A fitted model's guesses for materials that may not exist (not calculations):

(1 1 $\bar{1}$)-oriented SnIrO$_4$ surface in P2$_1$/c
functional: ML-r2SCAN+rVV10
specific surface energy: 1.84 J/m2